Ti7AlPd56Pb16 (space group #107); ML-r²SCAN; density 11.8 g/cm³
Hf(0001) on CeO2(111) (fluorite structure); ML-r2SCAN+rVV10 (remark: this method failed a lab check); work of adhesion (at most twice the metal's surface energy) 3.07 J/m²
Al2Ga6Sn (space group #164); ML-r²SCAN; interband ε2 (0.5 eV) 223
Ag2SiS3 (space group #36), Ag vacancy defect; ML-r2SCAN with HSE06 band edges (remark: further charges may be stable); transition level below conduction band (0/-1) 2.23 eV
HfSnS3 (space group #62), Cl-on-S substitution, in the growth that favours it most; ML-r2SCAN+rVV10 with HSE06 band edges (remark: further charges may be stable); formation energy with Fermi level at valence band top (charge -1) 2.90 eV
yttrium monoxide (space group #59); ML-r²SCAN; bulk over shear modulus 2.07
C20H8F6O6 (space group P-1); ML-r2SCAN+rVV10 shifted to the HSE06 gap; birefringence at 589 nm 0.66
RaSr2O3 (space group #164), antisite Ra on the Sr sublattice; ML-r2SCAN with HSE06 band edges (remark: further charges may be stable); transition level below conduction band (+1/0) 3.59 eV
CaCuSb (space group #194); ML-r²SCAN; rms Fermi velocity 2.91 ×10⁵ m/s
TiHo5SnTe (space group Pmm2); ML-r2SCAN+rVV10; density 8.89 g/cm³
NbGeRuO6 (space group #102); ML-r2SCAN+U; longitudinal sound speed 7.95 km/s
MgSc4TlSi6B6 (space group #1); ML-r²SCAN; reflectance (450 nm) 48.0 %
ordered GdGe1.5Si0.5 (space group #166); ML-r2SCAN+rVV10; size of the spin polarisation at Fermi level 0.5 %
zirconyl carbonate (space group #2); ML-HSE; predicted band gap with spin-orbit coupling 5.52 eV
Sn8As3P3RuAu (space group #47); ML-r2SCAN+rVV10; largest atomic moment 0.283 μB
Sr3Sc2Nb2Pd14Pt7 (space group #123); ML-r²SCAN; Poisson ratio 0.325
Rb3Cu7O5 (space group #190); ML-r2SCAN+U shifted to the HSE06 gap; efficiency of an ideal solar cell 0.5 μm thick by direct absorption 7.9 %
I4/mmm VNi3(112) on P21/m Bi2In4S9(100); ML-r2SCAN+rVV10 with HSE06 band edges (remark: this method failed a lab check); hole barrier 2.05 eV
AuCrTe2 (space group #162); ML-r²SCAN; lead of parallel spins over the best other order -5 meV per magnetic atom
TiIr3/CdSe(000-1) Schottky junction; ML-r2SCAN with HSE06 band edges (remark: this method failed a lab check); hole barrier 1.19 eV
Ba2Au3Ga4Bi (space group #115); ML-r²SCAN; absorption of a small sphere in water (700 to 1350 nm) 5.17 μm²/μm³
La2Cu4Al3 (space group #64); ML-r²SCAN; mean interband ε2 from 800 to 2500 nm 44.9
LaPd2In (space group #194); ML-r²SCAN; bulk over shear modulus 2.76
BaGa2Cl8 (space group P2/c); ML-r2SCAN+rVV10; electron density of states mass 0.54 m_e